Surrogate-model predictions

At the ML-HSE06 level, the (Ge_Al–N_i) defect complex in alpha-aluminum(III) oxide shows a complex binding energy ((Ge_Al–N_i)⁰ formed from Ge_Al⁺¹ + N_i⁻¹, positive = bound) of 0.86 eV.

According to ML-predicted HSE06, the (B_C–H_i) defect complex in diamond (carbon) has a complex binding energy ((B_C–H_i)⁰ formed from B_C⁻¹ + H_i⁺¹, positive = bound) of 2.07 eV.

At the ML-predicted HSE06 level, the (Ti_Mo–Be_i) defect complex in 2H-moly disulfide shows a complex binding energy ((Ti_Mo–Be_i)⁰ formed from Ti_Mo⁻² + Be_i⁺², positive = bound) of 2.08 eV.

According to ML-estimated HSE06, C on N's site next to Mn on B's site in h-BN [P63/mmc] has a complex binding energy ((C_N–Mn_B)⁰ formed from C_N⁰ + Mn_B⁰, positive = bound) of 1.55 eV.

At the surrogate HSE06 level, the (Ca_Hf–W_Hf) defect complex in polar orthorhombic hafnium(IV) oxide [Pca21, No. 29] shows a complex binding energy ((Ca_Hf–W_Hf)⁻¹ formed from Ca_Hf⁻² + W_Hf⁺¹, positive = bound) of 0.57 eV.

At the estimated HSE06 level, the (Cu_C–Ni_i) defect complex in 4H-carborundum shows a complex binding energy (Fermi energy at mid-gap, positive = bound) of 1.61 eV.

According to ML-predicted HSE06, the (Ga_Cd–Ge_Cd) defect complex in sphalerite-type cadmium(II) telluride has a complex binding energy (Fermi energy at mid-gap, positive = bound) of -0.07 eV.

At the surrogate HSE06 level, the (La_Ga–H_i) defect complex in indium gallium zinc oxide (InGaZnO4) [P2/m, No. 10] (compositionally ordered alloy) shows a complex binding energy ((La_Ga–H_i)⁺² formed from La_Ga⁺¹ + H_i⁺¹, positive = bound) of 0.04 eV.

According to ML-predicted HSE06, the (Nb_Al–Si_Al) defect complex in zinc-blende aluminium arsenide has a complex binding energy ((Nb_Al–Si_Al)⁺¹ formed from Nb_Al⁰ + Si_Al⁺¹, positive = bound) of 0.14 eV.

According to ML-HSE06, W on Cu's site next to Zn on Cu's site in Cu2O [Pn-3m] has a complex binding energy ((W_Cu–Zn_Cu)⁺¹ formed from W_Cu⁰ + Zn_Cu⁺¹, positive = bound) of 0.23 eV.

At the ML-HSE06 level, the (Si_La–Cl_i) defect complex in A-type lanthanum sesquioxide shows a complex binding energy (neutral defects, positive = bound) of 3.11 eV.

According to estimated HSE06, the (Se_Te–H_i) defect complex in zinc-blende ZnTe has a complex binding energy (neutral defects, positive = bound) of 0.42 eV.

At the surrogate HSE06 level, K on Mg's site next to Sc on Mg's site in MgO [Fm-3m] shows a complex binding energy (neutral defects, positive = bound) of 6 eV.

At the ML-estimated HSE06 level, the (V_Si–C_i) defect complex in diamond cubic elemental silicon shows a complex binding energy (neutral defects, positive = bound) of 3.23 eV.

According to surrogate HSE06, interstitial C next to interstitial N in wurtzite GaN [P63mc] has a complex binding energy ((C_i–N_i)⁺² formed from C_i⁺¹ + N_i⁺¹, positive = bound) of 1.63 eV.

At the ML-predicted HSE06 level, Na on Zn's site next to Na on Zn's site in wurtzite ZnO [P63mc] shows a complex binding energy (neutral defects, positive = bound) of -0.07 eV.